This document contains no calculations or measurements, only machine-learned estimates of what each named method would give. Some random noise has been added.

With surrogate r2SCAN, the interface segregation energy (lowest-energy interface site minus semiconductor bulk site) for one Ta atom in an interstitial position placed at the Pd2Ge-on-Si(111) interface (remark: an idealized interface) is -1.6 eV.
With exchange and correlation described by surrogate HSE06, the binding energy (neutral pair relative to its separate neutral parts, positive if bound) for a single Nb interstitial next to one As atom in place of a host Ge atom in germanium is 0.75 eV.
For reference, the surrogate r2SCAN interface segregation energy (lowest-energy interface site minus semiconductor bulk site) for one W atom in an interstitial position at the interface of NbSn2 on SiGe(110) (remark: an idealized interface) is -1.8 eV.
Next is C at an interstitial site added to the S2V complex in silicon, where surrogate HSE06 puts the interstitial detachment energy (cost of moving the added interstitial far from the cluster, all species neutral) at about 1.9 eV.
Applied to a complex of substitutional Pd on the Si site and one Ag atom in place of a host Si atom at nearest-neighbour separation in Si, surrogate HSE06 gives the pairing energy (isolated neutral defects minus neutral pair, positive if bound) as about 0.6 eV.
[surrogate HSE06] The pair binding energy (neutral charge states, negative if unbound) for Ti at an interstitial site directly beside the Nb_i defect in WSe2 (P63/mmc) is 1.06 eV.
In the case of Tl(0001) on PtSi(011) (MnP structure) with B at 0.55 monolayer coverage where the two meet (remark: this method has passed no lab check, and failed one on pairs that react), the relaxed film-substrate work of separation from surrogate r2SCAN+rVV10 is about 1.1 J/m².
The short answer is that the surrogate r2SCAN segregation energy (minimum dopant energy over interface sites minus its energy within the semiconductor) for an interstitial Co atom at an interface site in the YS/Si(111) stack (remark: an idealized interface) is about -1.22 eV.
This section concerns one vanadium atom in an interstitial position at the plane of contact between amorphous B0.9Hf0.1O1.55 and Si(001) (remark: an idealized interface; a learned potential made the glass), whose segregation energy (dopant energy at the best interface site minus that inside the semiconductor) in surrogate r2SCAN is 0.11 eV.
Checked the surrogate r2SCAN+rVV10 relaxed work of separation (impurity left on the energetically preferred surface) for NiAl(110) on Ni2Si(210) (Co2Si structure) with a sheet density of 9.7e14 F atoms per cm² trapped beneath the film (remark: this method has passed no lab check, and failed one on pairs that react) and got about 0.5 J/m².
When As substituting for Te in the first coordination shell of C substituting for Te in zinc-blende ZnTe is treated with surrogate HSE06, the neutral-state binding energy is about -0.1 eV.
Method: surrogate HSE06; property: complex binding energy (sum of the two neutral formation energies minus that of the neutral pair); structure: LaAlO3 (R-3c) with the P-on-O substitution sitting right next to the Co interstitial; value: 3.98 eV.
